Task: estimate the ML-r²SCAN+rVV10 result for a monoclinic Ba2BeBiP(10-1) slab (space group P21/m).
Answer: tensile surface stress averaged over directions 0.21 N/m

Task: estimate the ML-r²SCAN+rVV10 and r²SCAN result for triclinic CrSe3 (space group P1).
Answer: mean longitudinal polar phonon 22.7 meV

Task: estimate the ML-r²SCAN result for tetragonal In2Zn (space group I4/mcm).
Answer: elastic constant (C66) 10.8 GPa

Q: What does ML-r²SCAN+rVV10 give for P63mc ZnO(11-20) on Fm-3m Cs2PtCl6(100), fit 2?
A: The shortest distance across is 2.60 Å.

Task: estimate the ML-r²SCAN result for Hf4PdLi2Al (space group R-3m).
Answer: Poisson ratio 0.303

Task: estimate the ML-r²SCAN result for orthorhombic WIr2 (space group Pmmm).
Answer: longitudinal sound speed 5.59 km/s

Q: What does ML-r²SCAN give for Zr6FeRu5 (space group Immm)?
A: The least unscreened plasma energy over polarisations is 3.71 eV.

Task: estimate the ML-r²SCAN result for tetragonal La2BaRh4Al3 (space group P-4m2).
Answer: least unscreened plasma energy over polarisations 2.40 eV

Task: estimate the ML-r²SCAN result for ErFe2Ge2C (space group P4/mmm).
Answer: elastic constant (C33) 231 GPa

Task: estimate the ML-r²SCAN+rVV10 shifted to the HSE06 gap result for monoclinic CsAgTe3 (space group C2/c).
Answer: refractive index at long wavelengths 3.44

Task: estimate the ML-r²SCAN result for tetragonal ordered MgSn0.5Si0.5P2 (space group I-4).
Answer: strongest infrared line 443 cm-1

Task: estimate the ML-r²SCAN result for orthorhombic Sc6RhGa5 (space group Cmmm).
Answer: highest plasma frequency 2.55 eV

Q: What does ML-r²SCAN give for monoclinic LiLa3Nd8O13 (space group Pm)?
A: The highest plasma frequency is 3.10 eV.

Q: What does ML-r²SCAN+U give for cubic Sr2RhVO6 (space group Fm-3m)?
A: The electron density of states mass is 3.7 m_e.

Q: What does ML-r²SCAN give for hexagonal LuNiSn (space group P-62m)?
A: The lowest plasmon is 15.2 eV.

Task: estimate the ML-r²SCAN result for monoclinic Ce5AmN6 (space group C2/m).
Answer: elastic constant (C11) 232 GPa

Q: What does ML-r²SCAN+rVV10 give for CuZn(110) bonded to NbB(111) (remark: this method failed a lab check)?
A: The contact angle is 2 degrees.

Q: What does ML-r²SCAN give for monoclinic Ru5As (space group C2/m)?
A: The resistivity times mean free path along best axis is 7.7 ×10⁻¹⁶ Ω m².

Q: What does ML-r²SCAN give for hexagonal Li2Sc6Cr4Ru3Pt9 (space group P63/mmc)?
A: The sunlight absorbed by an opaque piece is 39.9 %.

Q: What does ML-r²SCAN give for orthorhombic ErSc6Co3PPd (space group Cmm2)?
A: The interband ε2 (5 eV) is 7.73.

Task: estimate the ML-r²SCAN shifted to the HSE06 gap result for orthorhombic ordered Rb0.5Li0.5PO3 (space group Fdd2).
Answer: birefringence at long wavelengths 0.0138

Task: estimate the ML-r²SCAN result for trigonal Sc6MgN2 (space group P-3m1).
Answer: vibrational free energy (100 K) 45.6 meV/atom

Task: estimate the ML-r²SCAN result for tetragonal BaTi2Ir2 (space group I4/mmm).
Answer: rms Fermi velocity 2.86 ×10⁵ m/s

Task: estimate the ML-r²SCAN result for orthorhombic Y6Cu2Zn (space group Pmma).
Answer: interband ε2 (0.75 eV) 45.6

Q: What does ML-r²SCAN+rVV10 give for monoclinic Ca2PdBiAs (space group P21/m)?
A: The longitudinal sound speed is 3.52 km/s.

Task: estimate the ML-r²SCAN result for tetragonal Pt2ZnIn (space group I4/mmm).
Answer: highest plasma frequency 9.07 eV

Q: What does ML-r²SCAN give for tetragonal La2Ni3ZnSn4 (space group P-4m2)?
A: The interband ε2 (5 eV) is 9.1.

Task: estimate the ML-r²SCAN result for rhombohedral Cd2FePaO6 (space group R3).
Answer: electron mass (along c) 7.2 m_e

Q: What does ML-r²SCAN give for orthorhombic Hf4Ti2C5O (space group Cmmm)?
A: The transverse sound speed is 4.22 km/s.

Q: What does ML-r²SCAN give for tetragonal Mn6PdNb (space group P4/mmm)?
A: The highest plasma frequency is 3.32 eV.

Q: What does ML-r²SCAN+U give for Co2MnO4 (space group I4/mmm) (at 300 K)?
A: The tunnelling percent of conductivity is 1.6.

Task: estimate the ML-r²SCAN result for orthorhombic PdCu6Ge2 (space group Immm).
Answer: mean interband ε2 from 800 to 2500 nm 47.2